Machine-learning estimates, not calculations

Crystal	Method	Remark	Ideal work of separation (W_sep) [J/m2]
I4122 CdAs2(110) on C2/c Nb2O5(100)	ML-r2SCAN+rVV10	-	0.7
Im-3m Fe(100) on Im-3m Li(100)	ML-r2SCAN+rVV10	-	2.2
Nb6C5(021)/Al(110)	ML-r2SCAN+rVV10	-	2.9
Tb(0001)/Co2MnGa(111)	ML-r2SCAN+rVV10	-	4.2
Pm-3m HoRh(110) on P-3m1 CaZn2As2(10-11)	ML-r2SCAN+rVV10	this method failed a lab check: work of separation	1.7
PtSb(10-10)/CuAu(110)	ML-r2SCAN+rVV10	-	1.7
Fm-3m ZrC(100) on P63/mmc InSe(0001)	ML-r2SCAN+rVV10	this method failed a lab check: work of separation	0.5
Nb(110)/K(100)	ML-r2SCAN+rVV10	-	0.8